# Values estimated by a neural network

ML-HSE06 run on Ag3AsS4 (space group I-42m), substitutional Cl impurity at the S site (Cl_S) (remark: further charges may be stable) finished: (+1/0) level relative to the valence band maximum = 0.8 eV
ML-r2SCAN+rVV10 run on C6H11NO2(110) surface (space group P-1) finished: surface energy per unit area = 0.1 J/m²
ML-r2SCANh run on Lu15W8MoO48 (space group P1) finished: total (electronic + ionic) dielectric constant = 19
ML-r2SCAN+rVV10 with HSE06 band edges run on ScAsS3 (space group Pnma), substitutional Mg impurity at the Sc site (Mg_Sc) (remark: further charges may be stable) finished: (0/−1) level relative to the valence band maximum = 0.3 eV
ML-r2SCAN with HSE06 band edges run on ScIr/β-Ga2O3(100) (remark: this method failed a lab check) finished: φBn = 0.1 eV
ML-HSE06+SOC run on In0.4375Ga0.5625As0.4375Sb0.5625–In0.4375Ga0.5625As0.25Sb0.75 heterointerface grown on InAs(001) (remark: this method failed a lab check) finished: valence band discontinuity ΔEv (positive if higher in In0.4375Ga0.5625As0.4375Sb0.5625) = -0.2 eV
ML-r2SCAN+U run on Mg3(BO3)2(011) surface (space group Pnnm), from the bulk band edges finished: E_vac − E_VBM = 7.0 eV
ML-r2SCAN with HSE06 band edges run on ScRh/ZnTe(110) (remark: this method failed a lab check) finished: φBn = 0.8 eV
ML-r2SCAN+rVV10 run on B28H26N4S4 (space group P-1) finished: effective hole mass = 8 m₀
ML-r2SCAN+rVV10 run on Ta3Te20P (space group Cmcm) finished: G = 10 GPa
ML-r2SCAN+rVV10 run on B3AsP2(101) surface (space group Imm2) finished: E_vac − E_VBM = 5.4 eV
ML-HSE06 run on BaSr2SnS4 (space group Cm), (111) surface, from the bulk band edges finished: E_vac − E_VBM = 4.0 eV
ML-r2SCAN on a learned potential's paths run on Ta4SiN3 (space group P6_3/mmc), Si interstitial migration, path: the easiest finished: barrier height for migration = 0.5 eV
ML-r2SCAN run on TaRu5Si4 (space group R-3m) finished: G = 112 GPa
an ML model of the study of a defect (r2SCAN, against HSE06's band edges) run on SrMg2Al2Tl4Ge3N12 (space group P-1), substitutional Ga impurity at the Ge site (Ga_Ge) (remark: further charges may be stable) finished: ΔHf of the defect at EF = E_VBM + Eg/2 in its most favorable growth limit = 1.2 eV
ML-r2SCAN run on VIr/ZnO(0001) finished: specific interface energy γi = -0.5 J/m²
ML-HSE06+SOC run on AlxIn1−xAs (x = 0.625)–GaAs0.8125P0.0625Sb0.125 heterointerface grown on InP(001) (remark: this method failed a lab check) finished: conduction band discontinuity ΔEc (positive if higher in GaAs0.8125P0.0625Sb0.125) = -0.5 eV
ML-r2SCAN+rVV10 with HSE06 band edges run on cubic ZrMo2(110)/hexagonal Si3N4(10-10) interface (remark: this method failed a lab check) finished: φBn = 3.2 eV
an ML model of a learned potential run on a-As47Ga14Te39 finished: density = 5.1 g/cm3
ML-r2SCAN with HSE06 band edges run on Zr5Si3/ZnO(10-10) (remark: this method failed a lab check) finished: φBn = -0.2 eV
ML-r2SCANh run on Cu2MnGeS4 (space group Pmn2_1) finished: total (electronic + ionic) dielectric constant = 9
ML-HSE06 run on LiCrBr4 (space group P2/c) finished: predicted bandgap energy = 2.8 eV
an ML model of a dielectric-dependent hybrid+SOC run on Ba0.5Pb0.5Zr0.25Ti0.75O3–SrTiO3 heterointerface grown on K0.5Ag0.5SbO3(001) (remark: this method failed a lab check) finished: valence band discontinuity ΔEv (positive if higher in Ba0.5Pb0.5Zr0.25Ti0.75O3) = 0.5 eV
ML-TASK run on Ca3Ti2SnO9 (space group Cc) finished: predicted bandgap energy = 3.6 eV